{"compound": "junction between YxBi1−xScO3 (x = 0.5) and SrGeO3 on LaAl0.25Sc0.75O3(001)", "method": "an ML model of a dielectric-dependent hybrid + SOC", "remark": "this method failed a lab check", "barrier height for holes going from Y0.5Bi0.5ScO3 to SrGeO3 [eV]": 0.78}
{"compound": "silver tungstate (Ag2WO4)", "space_group": "P-1, #2", "method": "ML-r2SCAN", "average linear thermal expansivity at T = 300 K [ppm/°C]": 12.8}